Learned estimates of DFT results for materials that may not exist (not first-principles results):

According to ML-r²SCAN+rVV10, amorphous tellurium hafnium oxide (Hf/(Te+Hf) = 0.44) (remark: a learned potential made the glass) has a volumetric mass density of 6.73 g cm⁻³.

At the ML-r²SCAN+rVV10 level, amorphous Ge–Te–S (21 at.% Ge, 39 at.% Te and 40 at.% S) (remark: a learned potential made the glass) shows a volumetric mass density of 4.12 g cm⁻³.

According to ML-r²SCAN+rVV10, amorphous SiBTiOx (Si:B:Ti = 40:32:28) (remark: a learned potential made the glass) has a volumetric mass density of 2.48 g cm⁻³.

At the ML-r²SCAN+rVV10 level, amorphous zirconium silicon hafnium oxide (Si/(Zr+Si+Hf) = 0.27, Hf/(Zr+Si+Hf) = 0.25) (remark: a learned potential made the glass) shows a volumetric mass density of 5.58 g cm⁻³.

According to ML-DFT-r2SCAN, amorphous Co–Y–B (69 at.% Co, 5 at.% Y and 26 at.% B) (remark: a learned potential made the glass) has a volumetric mass density of 7.78 g cm⁻³.

At the ML-r²SCAN+rVV10 level, amorphous Si75Ta25 oxide (remark: a learned potential made the glass) shows a volumetric mass density of 3.58 g cm⁻³.

At the ML-r²SCAN+rVV10 level, amorphous zirconium zinc tellurium niobium oxide (Zn/(Zr+Zn+Te+Nb) = 0.1, Nb/(Zr+Zn+Te+Nb) = 0.03, Te/(Zr+Zn+Te+Nb) = 0.02) (remark: a learned potential made the glass) shows a volumetric mass density of 5.53 g cm⁻³.

At the ML-r²SCAN+rVV10 level, amorphous SnAlInOx (Sn:Al:In = 47:42:11) (remark: a learned potential made the glass) shows a volumetric mass density of 5.49 g cm⁻³.

According to ML-r²SCAN+rVV10, amorphous Ag37Ga6Se57 (remark: a learned potential made the glass) has a volumetric mass density of 6.49 g cm⁻³.

At the ML-r²SCAN+rVV10 level, amorphous indium germanium hafnium oxide (Hf/(In+Ge+Hf) = 0.07, Ge/(In+Ge+Hf) = 0.06) (remark: a learned potential made the glass) shows a volumetric mass density of 6.97 g cm⁻³.

At the ML-r²SCAN+rVV10 level, amorphous GeTeSe (atomic ratio Ge:Te:Se = 40:30:30) (remark: a learned potential made the glass) shows a volumetric mass density of 4.96 g cm⁻³.

According to ML-r²SCAN+rVV10, amorphous Si-Ca-O-N (cation ratio Si:Ca = 57:43, N/(N+O) = 0.26) (remark: a learned potential made the glass) has a volumetric mass density of 2.86 g cm⁻³.

At the ML-DFT-r2SCAN level, amorphous Co84B10W6 (remark: a learned potential made the glass) shows a volumetric mass density of 9.63 g cm⁻³.

According to ML-r²SCAN+rVV10, amorphous Si–Sb–Te–Se (23 at.% Si, 33 at.% Sb, 10 at.% Te and 34 at.% Se) (remark: a learned potential made the glass) has a volumetric mass density of 4.57 g cm⁻³.

According to ML-r²SCAN+rVV10, amorphous NbHfOx (Nb:Hf = 72:28) (remark: a learned potential made the glass) has a volumetric mass density of 5.40 g cm⁻³.

At the ML-DFT-r2SCAN level, amorphous Mo–Cu–Al (51 at.% Mo, 29 at.% Cu and 20 at.% Al) (remark: a learned potential made the glass) shows a volumetric mass density of 8.31 g cm⁻³.